ScCu4Hg (space group F-43m) by ML-r²SCAN -> plasma frequency 4.39 eV
HfGa2 contact to Si(110), with N segregation by ML-r²SCAN -> interface energy 0.49 J/m²
monoclinic As2HgS4 (space group P2_1/c, monoclinic) by ML-r²SCAN -> electronic permittivity by r2SCAN 7.48
In3Ta/a-HfSiO4 by ML-r²SCAN (remark: a learned potential made the glass; this method failed a lab check) -> effective work function 4.29 eV
tetragonal Li6O20Te7U (space group I4mm, tetragonal), (105) face by ML-r²SCAN -> surface energy 0.43 J/m²
CaGdAsF2 (space group P3m1) by ML-HSEsol -> static dielectric constant 18.6
Ca3(AsO4)2 (space group C2/c) by ML-r²SCAN -> bulk modulus 82 GPa
orthorhombic Cs2O8P2Ti (space group P2_12_12_1, orthorhombic), (111) face by ML-r²SCAN -> ionization energy 5.75 eV
ZrOs on CdSe(10-10) by ML-r²SCAN with HSE06 band edges (remark: this method failed a lab check) -> electron barrier -0.25 eV
V3Pt contact to 6H-SiC(000-1) by ML-r²SCAN -> interface energy 1.77 J/m²
orthorhombic Cu2GeSi (space group Amm2, orthorhombic) by ML-r²SCAN -> estimated band gap 0.00 eV
Hf3In4 (space group P4/mbm) by ML-PBEsol -> estimated band gap 0.00 eV
orthorhombic CuFO2Pb (space group Cmcm, orthorhombic) by ML-r²SCAN+rVV10 -> shear modulus 25.0 GPa
monoclinic CuGaSe3Zn (space group Cm, monoclinic), magnesium at the copper position (MgCu), in the growth that favours it most by ML-r²SCAN with HSE06 band edges (remark: further charges may be stable) -> formation energy with Fermi level in mid gap 0.38 eV
cubic HfMg4MnO8 (space group F-43m, cubic) by ML-r²SCAN+U and HSE06 -> static dielectric constant 10.4
amorphous Ga33In16As14S37 by ML-r²SCAN+rVV10 (remark: a learned potential made the glass) -> density 4.60 g/cm³
rhombohedral Ca2CdO6Sr3 (space group R-3, rhombohedral), neutral oxygen vacancy (VO), O-rich by ML-HSE06 -> formation energy 5.24 eV
Y5HfSb6 (space group C2/m) by ML-r²SCAN+rVV10 -> plasma frequency 3.11 eV
triclinic As4O7Se (space group P-1, triclinic) by ML-r²SCAN+D4 -> estimated band gap 3.30 eV
BaGeSe2 (space group Pm), Cl on Se's site, in the growth that favours it most by ML-r²SCAN+rVV10 with HSE06 band edges (remark: further charges may be stable) -> formation energy with Fermi level in mid gap 0.71 eV
orthorhombic Cr6In3O24Sc (space group Fddd, orthorhombic) by ML-r²SCAN -> bulk modulus 42.3 GPa
tetragonal CuSSeY (space group P4/nmm, tetragonal), (102) face, from the bulk band edges by ML-r²SCAN -> ionization energy 4.59 eV
orthorhombic AsO4Ta (space group Pnna, orthorhombic), (010) face by an ML model of the study of adsorption in HSE06+D4 (starting from r²SCAN's structures) -> adsorption energy of H by HSE06+D4 1.05 eV
monoclinic AlMg2Na4Si (space group C2/m, monoclinic) by ML-r²SCAN -> phonon-limited resistivity at 300 K 30.0 μΩ cm
orthorhombic GaN3Nb12 (space group Pmmm, orthorhombic) by ML-r²SCAN -> plasma frequency 2.89 eV
Cd3GeBr4Cl4 (space group R-3m) by ML-r²SCAN+rVV10 -> electron effective mass 0.49 electron masses
Ti2Pd contact to Si(001) by ML-r²SCAN with HSE06 band edges (remark: this method failed a lab check) -> electron barrier 0.31 eV
Sn12Te10SO (space group Pm) by ML-r²SCAN+rVV10 -> formation energy -0.33 eV per atom
triclinic Cl3CsFGaO3S (space group P1, triclinic) by ML-r²SCAN+rVV10 -> hole mass 12.1 m_e
Si in the Ni matrix (T = 600 K) by ML-r²SCAN -> free energy of segregation to grain boundaries -0.40 eV
monoclinic B6CuO13Zn3 (space group Cm, monoclinic) by ML-r²SCAN+U -> electron effective mass 16.7 electron masses
NaInS2(10-14) covered by HfMo2(111) by ML-r²SCAN+rVV10 (remark: this method failed a lab check) -> work of separation 2.70 J/m²